Machine-learning estimates, not calculations

Compound & Theory & Remark & Result \\
\hline
Pm-3m FeRh(100) on F-43m InP(100) & ML-r2SCAN+rVV10 & this method failed a lab check: work of separation & work of separation (WoS) 2.81 J/m2 \\
rhombohedral CdCl2(0001) on rhombohedral CaMgC2O6(10-14) & ML-r2SCAN+rVV10 & - & work of separation (WoS) 0.21 J/m2 \\
orthorhombic Cu2SnTe3(010) on cubic TiRu(100) & ML-r2SCAN+rVV10 & - & work of separation (WoS) 2.63 J/m2 \\
cubic Cr3Si(110) on trigonal Co2AlSi2(01-11) & ML-r2SCAN+rVV10 & - & work of separation (WoS) 4.83 J/m2 \\
TiAl(101) on Ni2Si(100) (Co2Si structure) & ML-r2SCAN+rVV10 & this method has passed no lab check, and failed one on pairs that react & interfacial cleavage energy 3.71 J/m2 \\
hexagonal Nb2GaC(0001) on cubic Ba3SnO(100) & ML-r2SCAN+rVV10 & - & work of separation (WoS) 2.11 J/m2 \\
P63/mmc Cr2AlC(10-10) on Cmc21 BaZnF4(010) & ML-r2SCAN+rVV10 & this method failed a lab check: work of separation & work of separation (WoS) 0.5 J/m2 \\
cubic LaZn(100) on orthorhombic CsS(010) & ML-r2SCAN+rVV10 & this method failed a lab check: work of separation & work of separation (WoS) 1.53 J/m2 \\
rhombohedral La2GeI2(0001) on hexagonal BeO(10-10) & ML-r2SCAN+rVV10 & - & work of separation (WoS) 0.28 J/m2 \\
I4/mcm Nb5Si3(100) on Pm-3n Cr3Si(100) & ML-r2SCAN+rVV10 & - & work of separation (WoS) 4.36 J/m2 \\
cubic SmRh(100) on rhombohedral ScBO3(10-14) & ML-r2SCAN+rVV10 & this method failed a lab check: work of separation & work of separation (WoS) 1.42 J/m2 \\
orthorhombic Cr3C2(101) on cubic Cu(100) & ML-r2SCAN+rVV10 & - & work of separation (WoS) 3.4 J/m2 \\
Fm-3m YSe(100) on Pa-3 CoS2(100) & ML-r2SCAN+rVV10 & - & work of separation (WoS) 2.47 J/m2 \\
P4/mmm TiAlN2(110) [rock salt (100)] on I-42d MgGeAs2(001) & ML-r2SCAN+rVV10 & this method failed a lab check: work of separation & work of separation (WoS) 1.18 J/m2 \\
cubic CdTe(110) on tetragonal Sr4As2O(001) & ML-r2SCAN+rVV10 & - & work of separation (WoS) 0.54 J/m2 \\
Pm-3n W(111) on P4/nmm ZrSiSe(001) & ML-r2SCAN+rVV10 & - & work of separation (WoS) 1.97 J/m2 \\
orthorhombic HfSi2(010) on orthorhombic AlInN2(010) [wurtzite (10-10)] & ML-r2SCAN+rVV10 & this method failed a lab check: work of separation & work of separation (WoS) 2.57 J/m2 \\
tetragonal Sn(110) on trigonal HfS2(0001) & ML-r2SCAN+rVV10 & this method failed a lab check: work of separation & work of separation (WoS) 0.39 J/m2 \\
orthorhombic TiSi(001) on hexagonal LaSeF(10-12) & ML-r2SCAN+rVV10 & this method failed a lab check: work of separation & work of separation (WoS) 1.15 J/m2 \\
rhombohedral RbPrSe2(10-14) on cubic PbSe(110) & ML-r2SCAN+rVV10 & - & work of separation (WoS) 0.55 J/m2 \\
cubic Hg3S2Cl2(100) on SiC(110) (F-43m) & ML-r2SCAN+rVV10 & - & work of separation (WoS) 1.71 J/m2 \\
cubic NbO(100) on orthorhombic AuSn4(110) & ML-r2SCAN+rVV10 & - & work of separation (WoS) 2.27 J/m2 \\
rhombohedral NiS(11-20) on cubic YIr2(100) & ML-r2SCAN+rVV10 & - & work of separation (WoS) 3.25 J/m2 \\
hexagonal Tl(0001) on monoclinic As2Te3(001) & ML-r2SCAN+rVV10 & this method failed a lab check: work of separation & work of separation (WoS) 0.54 J/m2 \\
monoclinic Pt3Si(110) on cubic AlP(110) & ML-r2SCAN+rVV10 & this method failed a lab check: work of separation & work of separation (WoS) 2.18 J/m2 \\
P-3m1 MgO2H2(0001) on F-43m BeTe(111)A & ML-r2SCAN+rVV10 & - & work of separation (WoS) 0.32 J/m2 \\
cubic Au(111) on cubic Na(111) & ML-r2SCAN+rVV10 & - & work of separation (WoS) 1.58 J/m2 \\
cubic PdAs2(100) on cubic BaZrO3(110) & ML-r2SCAN+rVV10 & this method failed a lab check: work of separation & work of separation (WoS) 0.94 J/m2 \\
cubic TiTc(100) on tetragonal CuInS2(110) & ML-r2SCAN+rVV10 & this method failed a lab check: work of separation & work of separation (WoS) 2.68 J/m2 \\
cubic Pd(111) on cubic Nb3Te(111) & ML-r2SCAN+rVV10 & - & work of separation (WoS) 4.51 J/m2 \\
R-3m PtTe(0001) on P63/mmc PtSb(10-11) & ML-r2SCAN+rVV10 & - & work of separation (WoS) 1.09 J/m2 \\
cubic TmAu(111) on cubic Nb(100) & ML-r2SCAN+rVV10 & - & work of separation (WoS) 2.94 J/m2 \\